Machine-learning estimates, not calculations

According to ML-estimated r2SCAN meta-GGA, P migration by the vacancy mechanism in TaN [P-6m2] (WC-type, on Ta's site, paired with a vacancy of Ta) has a migration barrier of 3.75 eV.
According to ML-estimated HSE06 hybrid DFT, diffusion of the C(O)-V(O) complex in GeO₂ [No. 136] (rutile, 2- charge state) has a migration barrier of 3.7 eV.
According to ML-r2SCAN meta-GGA, Nᵢ diffusion in CdTe (1- charge state) has a migration barrier of 1.04 eV.
According to ML-estimated HSE06 hybrid DFT, Alᵢ diffusion in ZnS [No. 216] (zinc-blende, 3+ charge state) has a migration barrier of 1.55 eV.